Estimates from a network trained on simulations for known or invented materials (not simulated directly)

We ran ML-RPBE on the (01-12) surface of Hf3Zr5C8 (R-3m) and found that its energy of nitrogen adsorption with the revised Perdew–Burke–Ernzerhof (RPBE) functional is -0.16 eV.

We ran ML-r2SCAN+rVV10 with HSE06 band edges on a film of monoclinic As2S3 (010) on tetragonal TeO2 (100) and found that its valence band offset Ev(film) − Ev(substrate) is 0.37 eV.

When the TiCl bilayer is calculated with ML-r2SCAN+rVV10 (remark: this method failed a lab check), the work of separation is 0.249 J m-2.

We ran ML-r2SCAN+rVV10 on P14H13BrN2PdS (P-1, #2) and found that its enthalpy of formation is -0.19 eV atom⁻¹.

When Ca3Zn3Te2O12 (Ia-3d) is calculated with ML-r²SCAN, the hole effective mass is 6.0 m0.

We ran ML-r²SCAN on Sr3Ir7B2 (R-3m, #166) and found that its bulk elastic modulus is 174 GPa.

When Ge2As5 (C2/m, #12) (temperature: 300) is calculated with ML-r²SCAN, the direction-averaged phonon thermal conductivity of the isotopically pure crystal at 300 K from the Boltzmann transport equation with r2SCAN is 12.2 W/mK.

When Ir3Lu in contact with amorphous HfO2 is calculated with ML-r²SCAN (remark: a learned potential made the glass; this method failed a lab check), the gate electrode EWF is 4.04 eV.